Pt2Al4Sn3N2 in I4/mmm by ML-r2SCAN+rVV10 -> Im(ε) at 633 nm 14.5